Ti2VO4 (C2/c)
functional: ML-r2SCAN meta-GGA
static dielectric constant: 18